Values estimated by a neural network (not simulated directly)

formula, symmetry, functional, electronic density of states at the Fermi level N(E_F) [per eV per atom]
HfTa2B4As2, Immm, ML-DFT-r2SCAN, 0.204